Calculated results with some random noise added

Crystal	Symmetry	System	Functional	Remark	Result
Hf0.5Zr0.5O2 in hafnia's polar orthorhombic form, with Hf and Zr in alternate (001) planes	-	one La atom in place of a host Hf atom immediately neighbouring a vacancy left by a missing O atom	approximate HSE06	-	pair binding energy (La_Hf(-1) + v_O(+1) → La_Hf–v_O(0)) 1.08 eV
3C-SiC	-	O replacing a C atom beside N on the C site	approximate HSE06	-	binding energy associated with N_C(+1) + O_C(+2) → N_C–O_C(+3) -0.11 eV
β-Ga2O3	-	Li substituting for Ga beside Be on the Ga site	approximate HSE06	-	E_B (neutral) 0.66 eV
diamond cubic Si	-	nearest-neighbour configuration of N at a site normally held by Si and substitutional B on the Si site	approximate HSE06	-	energy released by the reaction B_Si(-1) + N_Si(0) → B_Si–N_Si(-1) -0.44 eV
monoclinic ZrO2	-	Mg occupying one Zr site as a nearest neighbour of a single Si atom replacing Zr	approximate HSE06	the host may rearrange around Mg_Zr–Si_Zr(0)	complex binding energy for total charge 0 1.02 eV
HfSiO4	I41/amd	B on Si's site next to interstitial H	approximate HSE06	-	energy gain upon B_Si(-1) + H_i(-1) → B_Si–H_i(-2) -1.28 eV
monoclinic HfO2	-	Sc_Hf-W_Hf complex	approximate HSE06	-	fixed-charge binding energy for Sc_Hf(-1) + W_Hf(+1) → Sc_Hf–W_Hf(0) 0.28 eV
InGaZnO4	P2/m	Li on Zn's site next to a vacancy of In, an ordered alloy	approximate HSE06	Li_Zn–v_In can rearrange into a lower defect	charge-conserving binding energy for Li_Zn(-1) + v_In(-2) → Li_Zn–v_In(-3) -0.2 eV
wurtzite GaN	P63mc	Ca on Ga's site next to P on N's site	approximate HSE06	Ca_Ga–P_N can rearrange into a lower defect	binding energy for Ca_Ga(0) + P_N(+1) → Ca_Ga–P_N(+1) 1.06 eV